Predictions of a model fitted to DFT for materials that may not exist (not first-principles results).

Within ML-r2SCANh, CuS₄Ge (Pcca) (remark: without LO-TO splitting) is found to have a maximum zone-center phonon frequency (no LO-TO splitting) of 503 cm-1.